Estimated by a model fitted to DFT

Task: estimate the ML-r2SCAN+rVV10 result for a NbPd3(101) [I4/mmm]/Co2Si(001) [Pnma] junction.
Answer: work of separation 5.1 J m-2

Task: estimate the ML-r2SCAN+rVV10 result for I41/amd Sn(101) on R-3m RbLuO2(0001) (remark: this method failed a lab check: work of separation).
Answer: work of separation 0.4 J m-2

Q: What does ML-r2SCAN+rVV10 give for P6/mmm BaAg5(0001) on P-3m1 TiS2(0001) (remark: this method failed a lab check: work of separation)?
A: The work of separation is 1.5 J m-2.

Q: What does ML-r2SCAN+rVV10 give for a SrSn(001) [Cmcm]/PbSe(100) [Fm-3m] junction (remark: this method failed a lab check: work of separation)?
A: The work of separation is 0.8 J m-2.

Task: estimate the ML-r2SCAN+rVV10 result for Pm-3m UO3(100) on Pnma LaAsTe(001).
Answer: work of separation 1.3 J m-2

Task: estimate the ML-r2SCAN+rVV10 result for a V5Si3(100) [I4/mcm]/AuSn4(010) [Ccce] junction.
Answer: work of separation 2.7 J m-2

Q: What does ML-r2SCAN+rVV10 give for a NdGa2(10-12) [P6/mmm]/Ti3InN(100) [Pm-3m] junction?
A: The work of separation is 2.7 J m-2.

Q: What does ML-r2SCAN+rVV10 give for a Ti2AlN(10-10) [P63/mmc]/MgB2(10-10) [P6/mmm] junction?
A: The work of separation is 3.4 J m-2.